Machine-learning estimates, not calculations

Calculations on a TaN(10-11) [P-62m]/tetragonal TaAs(103) junction with ML-estimated r²SCAN+rVV10 yield a work of separation of 2.1 J/m². Calculations on the Sr2TiO4(001)/V(110) interface with ML-estimated r²SCAN+rVV10 (remark: this method failed a lab check: a work of adhesion's change between two substrates) yield a work of separation of 1.6 J/m². With ML-estimated r²SCAN+rVV10, we obtain for a cubic TmTl(100)/tetragonal PbBrF(001) junction (remark: this method failed a lab check: work of separation) a work of separation of 1.6 J/m². Calculations on Be(0001) on NiSi(011) (MnP structure) with ML-estimated r²SCAN+rVV10 (remark: this method has passed no lab check, and failed one on pairs that react) yield a work of separation of 2.7 J/m². With ML-estimated r²SCAN+rVV10, we obtain for Pca21 HfO2(210) on Pnma SrIn2O4(100) a work of separation of 2 J/m². Calculations on Immm K2PtS2(011) on Pna21 ZnGeN2(010) with ML-estimated r²SCAN+rVV10 yield a work of separation of 0.6 J/m². With ML-estimated r²SCAN+rVV10, we obtain for a rhombohedral RbNdO2(0001)/tetragonal Li2CN2(101) junction a work of separation of 0.2 J/m². Calculations on a hexagonal Re(10-10)/cubic YSe(100) junction with ML-estimated r²SCAN+rVV10 yield a work of separation of 2.2 J/m². With ML-estimated r²SCAN+rVV10, we obtain for a cubic ThN(100)/cubic Na3OCl(100) junction (remark: this method failed a lab check: work of separation) a work of separation of 1.6 J/m². With ML-estimated r²SCAN+rVV10, we obtain for a cubic Nb3Sn(111)/cubic Rb2O(111) junction (remark: this method failed a lab check: work of separation) a work of separation of 0.4 J/m². Calculations on P4/mmm TiAl(101) on R-3m GeSb2Te4(0001) with ML-estimated r²SCAN+rVV10 (remark: this method failed a lab check: work of separation) yield a work of separation of 1.2 J/m². With ML-estimated r²SCAN+rVV10, we obtain for a tetragonal ZnSb2O6(100)/cubic CaS(100) junction a work of separation of 0.7 J/m².